Machine-learning estimates, not calculations

We ran ML-predicted r²SCAN+rVV10 on P63/mmc Nb2GaC(0001) on P42/mnm MgSb2O6(101) (remark: this method failed a lab check: work of separation) and found that its ideal work of separation is 4.17 J/m2. When hexagonal VB2 (10-11) on a hexagonal Zr (10-11) substrate is calculated with ML-predicted r²SCAN+rVV10, the ideal work of separation is 4.15 J/m2. When monoclinic Ir4Si5 (10-1) on a monoclinic PrCuS2 (001) substrate is calculated with ML-predicted r²SCAN+rVV10 (remark: this method failed a lab check: work of separation), the ideal work of separation is 1.43 J/m2. We ran ML-predicted r²SCAN+rVV10 on Pm-3n Nb3Sn(110) on P6/mmm NbB2(10-11) and found that its ideal work of separation is 4.38 J/m2. When monoclinic LuNbO4 (010) on an orthorhombic ZnSiN2 (010) substrate is calculated with ML-predicted r²SCAN+rVV10, the ideal work of separation is 2.65 J/m2. When TiAl(101) on Sn-ended Ti2SnC(0001) (211 MAX structure) is calculated with ML-predicted r²SCAN+rVV10 (remark: this method has passed no lab check, and failed one on pairs that react), the ideal work of separation is 2.8 J/m2. We ran ML-predicted r²SCAN+rVV10 on cubic LaB6 (111) on a cubic Na (110) substrate and found that its ideal work of separation is 0.94 J/m2. We ran ML-predicted r²SCAN+rVV10 on hexagonal YCuO2 (11-22) on a hexagonal InN (11-20) substrate and found that its ideal work of separation is 1.96 J/m2. We ran ML-predicted r²SCAN+rVV10 on cubic LaRh2 (100) on a cubic SrTiO3 (100) substrate (remark: this method failed a lab check: work of separation) and found that its ideal work of separation is 2.17 J/m2. When a CuPd (110)/Pd2Si (11−21) stack is calculated with ML-predicted r²SCAN+rVV10 (remark: this method has passed no lab check, and failed one on pairs that react), the ideal work of separation is 3.25 J/m2. We ran ML-predicted r²SCAN+rVV10 on P42/mnm RuO2(100) on Pnma CaSnO3(100) (remark: this method failed a lab check: work of separation) and found that its ideal work of separation is 2.15 J/m2. When cubic Ca (110) on a cubic Ir (100) substrate is calculated with ML-predicted r²SCAN+rVV10, the ideal work of separation is 3.7 J/m2. When orthorhombic BaPd (111) on a cubic PtIn2 (110) substrate is calculated with ML-predicted r²SCAN+rVV10, the ideal work of separation is 1.54 J/m2. When cubic Ag (110) on an orthorhombic GeF2 (011) substrate is calculated with ML-predicted r²SCAN+rVV10 (remark: this method failed a lab check: work of separation), the ideal work of separation is 0.49 J/m2. We ran ML-predicted r²SCAN+rVV10 on hexagonal NbGe2 (0001) on a cubic Ni3Ge (100) substrate and found that its ideal work of separation is 4.81 J/m2. We ran ML-predicted r²SCAN+rVV10 on hexagonal NiSb (10-11) on a cubic Na (111) substrate and found that its ideal work of separation is 1.35 J/m2.